| Crystal | Symmetry | Functional | Remark | Result |
|---|---|---|---|---|
| Ge7MoTe16 | C2 | ML-r²SCAN | - | estimated electronic band gap 0.27 eV |
| amorphous Ge–As–Te (23 at.% Ge, 32 at.% As and 45 at.% Te) | - | ML-r²SCAN | a learned potential made the glass | total dielectric constant (electronic + ionic) 20.9 |